tetragonal MnAgAs (space group P4/nmm) / ML-r²SCAN / transverse wave speed cT 1.85 km s⁻¹
tetragonal Si3Tc10Ge2P5 (space group P4/mmm) / ML-r²SCAN / transverse wave speed cT 3.64 km s⁻¹
monoclinic C3H15Br3MnNO3As (space group P21) / ML-r2SCAN+rVV10 / transverse wave speed cT 1.84 km s⁻¹
Ni3Si (space group Cmcm) / ML-r²SCAN / transverse wave speed cT 3.06 km s⁻¹